Machine-learning estimates, not calculations

Compound, Space group, System, Functional, Remark, Result
α-aluminum(III) oxide, -, Be–Mo complex (Be_i–Mo_Al), estimated hybrid DFT (HSE06), shallow levels aren't counted, (0/1-) defect level above the top of the valence band 6.47 eV
m-hafnium(IV) oxide, -, Sr–As complex (Sr_Hf–As_Hf), ML-predicted hybrid DFT (HSE06), shallow levels aren't counted, (1-/3-) defect level above the top of the valence band 3.8 eV
hexagonal germanium(IV) oxide, -, Y–Ga complex (Y_Ge–Ga_Ge), ML-hybrid DFT (HSE06), shallow levels aren't counted, (0/1-) defect level above the top of the valence band 1.91 eV
A-type lanthanum sesquioxide, -, W–Sr complex (W_La–Sr_La), surrogate hybrid DFT (HSE06), shallow levels aren't counted, (1+/0) defect level above the top of the valence band 3.1 eV
beta-trisilicon tetranitride, P63/m, O–Cd complex (O_i–Cd_Si), ML-estimated hybrid DFT (HSE06), shallow levels aren't counted, (1+/0) defect level above the top of the valence band 0.14 eV
wurtzite GaN, P63mc, B on Ga's site next to interstitial Mn, ML-hybrid DFT (HSE06), shallow levels aren't counted, (2+/1+) defect level above the top of the valence band 1.51 eV
diamond cubic elemental silicon, -, Zr–Te complex (Zr_Si–Te_Si), estimated hybrid DFT (HSE06), shallow levels aren't counted, (2+/1+) defect level above the top of the valence band 0.68 eV
zincite (zinc monoxide), -, Mn–H complex (Mn_i–H_i), ML-hybrid DFT (HSE06), shallow levels aren't counted, (4+/3+) defect level above the top of the valence band 0.21 eV
4H-carborundum, -, Sc–Na complex (Sc_Si–Na_C), ML-estimated hybrid DFT (HSE06), shallow levels aren't counted, (3+/2+) defect level above the top of the valence band 0.09 eV
ordered Hf0.5Zr0.5O2, Pc, "La–Ca complex (La_Hf–Ca_Zr), long-range-ordered alloy", ML-estimated hybrid DFT (HSE06), shallow levels aren't counted, (0/1-) defect level above the top of the valence band 0.93 eV
h-BN, P63/mmc, Ti on B's site next to interstitial Li, ML-predicted hybrid DFT (HSE06), shallow levels aren't counted, (0/1-) defect level above the top of the valence band 5.46 eV
alpha-quartz silicon(IV) oxide, P3221, vacancy–B complex (V_Si–B_Si), surrogate hybrid DFT (HSE06), shallow levels aren't counted, (1+/0) defect level above the top of the valence band 0.7 eV
w-aluminium nitride, -, Sn–As complex (Sn_Al–As_Al), surrogate hybrid DFT (HSE06), shallow levels aren't counted, (2-/3-) defect level above the top of the valence band 5.29 eV
monoclinic zirconium(IV) oxide, P21/c, Li–Cl complex (Li_Zr–Cl_O), ML-hybrid DFT (HSE06), shallow levels aren't counted, (0/2-) defect level above the top of the valence band 1.68 eV
carbon, Fd-3m, vacancy–Ga complex (V_C–Ga_C), ML-estimated hybrid DFT (HSE06), shallow levels aren't counted, (0/1-) defect level above the top of the valence band 1.46 eV
indium gallium zinc oxide, P2/m, "Sn–As complex (Sn_In–As_O), long-range-ordered alloy", estimated hybrid DFT (HSE06), shallow levels aren't counted, (6+/4+) defect level above the top of the valence band 0.64 eV